Estimates, from a fitted model

For each compound: ML-estimated bandgap [eV]; ML-estimated melting point [kelvins]; ML-estimated thermal conductivity [W m⁻¹ K⁻¹]; ML-estimated Young's modulus [gigapascals]
triclinic BH4CP (#2) is 4.92 460 4.81 18.8
In8S1.29Te13.71 is 0.97 900 0.57 32.9
Cs2TeF6 is 5.15 790 0.68 19.7
GeNORb is 3.92 1300 3.91 91
Ba4Er3S8Cl is 2.98 2000 1.15 72
Te0.9Se0.1 is 0.47 670 1.25 41.1
Sr2NdSbO6 is 4.03 2400 2.21 164
KSb2PS10 is 2.21 700 0.96 23.1
SrLiB3Se6 is 2.73 870 1.32 29.0
ScI14 is 1.44 460 0.62 12.1
K2SeICl5 is 2.10 720 0.65 19.3
W0.8Mo0.2S2 is 2.08 1600 82 103
AgRuO2 is 1.08 1500 27.4 113
Mn8NbAl2O14 is 3.17 1700 3.12 152
Sr3Sb2 is 1.20 1700 1.31 46.8
Na2MoSe4 is 1.67 800 1.11 19.2
Na2S0.6Se0.4 is 2.29 1400 4.40 41.9
BaGa2SnS6 is 2.88 1300 0.91 52
Bi0.46Sb1.54Se2.29S0.71 is 1.04 860 0.62 39.7
NbAg3O4 is 2.18 1200 1.13 40.6
Sn0.3In0.7Bi2Te4 is 0.28 840 0.58 44.4
Be3S5Ti (I4/mcm) is 1.46 1500 3.34 111
Ca2TiO3F2 is 3.50 1700 3.05 116
Sn2BiSe2I3 is 1.28 720 0.454 26.1
PtS0.5Se1.5 is 0.84 1200 6.8 76
Y0.995Eu0.005AsO4 is 5.89 1900 11.1 155
tetragonal Y2ZnTe4 (#140) is 0.91 1500 1.20 51
Sr2ZnCu2(SF)2 is 2.69 1300 1.72 99
Fe2AlNb3O12 is 2.29 1700 2.86 207
Cs3Si4BiN2Cl16 is 3.88 610 0.465 17.6
Ba2NiCrO6 is 1.20 1600 2.11 129
MgSnHgS4 is 2.23 1100 0.91 55